Estimated by a model fitted to DFT

estimated r2SCAN+rVV10 gives the NdZn(110) [Pm-3m]/PtGeSe(010) [Pca21] interface (remark: this method failed a lab check: work of separation) an ideal work of separation of 2 J m-2.

estimated r2SCAN+rVV10 gives the interface between cerium(111) and N-terminated Ti3AlN(111) (antiperovskite type) (remark: this method has passed no lab check, and failed one on pairs that react) an ideal work of separation of 3 J m-2.

estimated r2SCAN+rVV10 gives the hafnium ditelluride (0001) [P-3m1]/boron nitride (0001) [P63/mmc] interface (remark: this method failed a lab check: work of separation) an ideal work of separation of 0.3 J m-2.

estimated r2SCAN+rVV10 predicts that the Pt5Se4(001) [P21/c]/yttrium disilicate (110) [C2/m] interface (remark: this method failed a lab check: work of separation) has an ideal work of separation of 0.6 J m-2.